Estimates, from a fitted model

For each compound: ML-estimated Debye temperature θ_D [kelvin]; ML-estimated heat of formation [eV/atom]
TmFe2Si2 is 414 -0.61
Ba$_{0.3}$Sr$_{0.7}$Sn$_{3}$ is 186 -0.50
DyAuSi is 296 -0.84
NaGdP2S6 is 245 -1.12
W$_{2}$H$_{5}$N$_{9}$O is 268 -0.10
La$_{2}$TiZnBi$_{2}$ is 197 -0.75
Ba0.782Eu0.068Ir4P12 is 388 -0.74
Ho$_{2}$ZnO$_{4}$ is 386 -3.31
TaRhLa4 is 144 -0.29
Cs$_{2}$Ni$_{2}$TeS$_{2}$ is 159 -0.82
CaSnS$_{2}$ is 283 -1.45
Zr$_{7}$Ta$_{3}$ is 163 -0.05
CaCu is 238 -0.10
Fe$_{4}$Re$_{2}$P$_{8}$ is 551 -0.44
GaPd6W6 is 323 -0.12
Er$_{2}$Ge$_{4}$BCN$_{7}$ is 444 -0.69